Neural-network predictions for real and hypothetical materials (not simulated directly).

Task: estimate the ML-r2SCAN+rVV10 result for an orthorhombic PdCu2Bi(110) slab [Ibam].
Answer: E_vac − E_F 4.4 eV

Q: What does ML-DFT-r2SCAN give for YRh5 on SiGe(110)?
A: The γ_int is -2.5 J/m^2.

Q: What does ML-r2SCAN with HSE06's shift give for amorphous Al54Hf29Co17 oxynitride with 16% N (remark: a learned potential made the glass; this method failed a lab check)?
A: The predicted optical band gap E_g from the Tauc plot is 4.1 eV.

Q: What does ML-r2SCAN+rVV10 with HSE06 band edges give for monolayer HfS2 on Td-WTe2 (remark: this method failed a lab check)?
A: The Schottky barrier Φ_n is 0.2 eV.

Task: estimate the ML-DFT-r2SCAN result for TiFeIrAl [F-43m] (remark: without LO-TO splitting).
Answer: highest optical phonon frequency at Γ 345 cm-1

Task: estimate the ML-DFT-r2SCAN result for an orthorhombic Hf3Cu4Sn4(100) slab [Immm].
Answer: E_vac − E_F 4.5 eV

Q: What does ML-RPBE give for a rhombohedral Al3ZnCu13Ir4(0001) slab [R3m]?
A: The DFT (RPBE) adsorption energy for O* is 0.6 eV.

Q: What does ML-DFT-r2SCAN give for TmScMg6 [P4/mmm]?
A: The plasma frequency is 4.4 eV.

Task: estimate the ML-HSE06+SOC result for the GaP/In0.125Al0.875As0.9375P0.0625 interface, (001) orientation, at the in-plane lattice constant of GaAs (remark: this method failed a lab check).
Answer: valence band lineup (GaP measured from In0.125Al0.875As0.9375P0.0625) 0.2 eV

Q: What does ML-r2SCAN+rVV10 give for MnPt(001) (P4/mmm) grown on Cr3C2(001) (Pnma) (remark: this method failed a lab check)?
A: The work per unit area to separate the interface into two free surfaces is 4.6 J/m^2.

Q: What does ML-DFT-r2SCAN give for trigonal ordered Rb2MgSi0.25Sn0.75S4 [P-3m1]?
A: The electronic contribution to the dielectric constant from r2SCAN is 3.9.

Q: What does ML-r2SCAN with HSE06 band edges give for a ScNi2Ga/β-Ga2O3(010) stack (remark: this method failed a lab check)?
A: The Schottky barrier Φ_n is 0.1 eV.

Task: estimate the ML-DFT-r2SCAN result for Pd6GaIn2 [P42/mnm].
Answer: formation energy from the elements -0.6 eV per atom

Q: What does ML-DFT-HSE06 give for Ag4Se3S8 [R-3m]?
A: The predicted band-gap energy is 0.0 eV.

Task: estimate the ML-r2SCAN+rVV10 result for trigonal C7H3N2RbO6 [P3121] (remark: without LO-TO splitting).
Answer: highest optical phonon frequency at Γ 3171 cm-1

Q: What does ML-r2SCAN+rVV10 with HSE06 band edges give for P-62m Pd2Si(10-10) on Fm-3m YN(100) (remark: this method failed a lab check)?
A: The Schottky barrier Φ_n is -0.2 eV.

Task: estimate the ML-RPBE result for an orthorhombic Zr3Fe4Ge4(121) slab [Immm].
Answer: *COOH adsorption energy ΔE from RPBE -1.3 eV

Task: estimate the ML-r2SCAN+rVV10 with HSE06 band edges result for 1L GeS in contact with Zn(10-10) (remark: this method failed a lab check).
Answer: Schottky barrier Φ_n 0.9 eV

Q: What does ML-r2SCAN+rVV10 give for CH3KO4S [P21/c]?
A: The predicted band-gap energy is 6.5 eV.

Q: What does ML-r2SCAN+D3 give for amorphous arsenic-sulfur (8 at.% As and 92 at.% S) (remark: a learned potential made the glass)?
A: The form. energy is 0.0 eV per atom.

Q: What does ML-r2SCAN+rVV10 with HSE06 band edges give for Au(111) on AlPO4(10−12) (berlinite structure)?
A: The Schottky barrier Φ_n is 3.4 eV.

Task: estimate the ML-r2SCAN+rVV10 result for Se10H22MgN4O16P4 [P-1].
Answer: predicted band-gap energy 2.2 eV

Q: What does ML-DD-RSH-CAM give for the point defect C_N in tetragonal MgAl2SiN4 [I-42m] (remark: further charges may be stable)?
A: The (1+/0) donor level above the valence band is 1.3 eV.

Q: What does ML-DFT-HSE06 give for trigonal Pb2Bi2Se5 [P-31m]?
A: The optical permittivity ε_opt is 16.